Machine-learning estimates, not calculations

| formula | functional | remark | interfacial work of separation [J/m^2] |
|---|---|---|---|
| Fm-3m YSb(100) on Fm-3m Rh(100) | surrogate r2SCAN+rVV10 | - | 3.01 |
| cubic vanadium nitride (100) with a tetragonal PaAs2(001) overlayer | surrogate r2SCAN+rVV10 | - | 1.22 |
| Pm-3m HoTl(100) on Immm V3B4(001) | surrogate r2SCAN+rVV10 | - | 3.53 |
| AlB2-type ytterbium disilicide (10-11) with a trigonal Sb2Te(0001) overlayer | surrogate r2SCAN+rVV10 | - | 0.68 |
| Fm-3m ZrN(100) on I-42m Cu2HgSiTe4(001) | surrogate r2SCAN+rVV10 | this method failed a lab check: work of separation | 1.12 |
| cubic Mo3Ge(111) with an orthorhombic Zr3AlN(001) overlayer | surrogate r2SCAN+rVV10 | - | 4.02 |
| Pm-3m HoHg(110) on P63mc ZnO(11-20) | surrogate r2SCAN+rVV10 | this method failed a lab check: work of separation | 2.36 |
| titanium dioxide (112) (I41/amd) with a tetragonal TiGa3(112) overlayer | surrogate r2SCAN+rVV10 | this method failed a lab check: work of separation | 1.2 |
| hexagonal Ti3Se4(10-10) with a NaCl-type indium monotelluride (110) overlayer | surrogate r2SCAN+rVV10 | - | 1.03 |
| P213 CoSi(110) on R-3c NdAlO3(10-14) | surrogate r2SCAN+rVV10 | this method failed a lab check: work of separation | 1.28 |
| R-3m PtCoO2(01-12) on Pm-3m Ti3AlN(100) | surrogate r2SCAN+rVV10 | - | 3.51 |
| cubic Ni3Ge(110) with a hexagonal yttrium disilicide (11-20) overlayer | surrogate r2SCAN+rVV10 | - | 3.69 |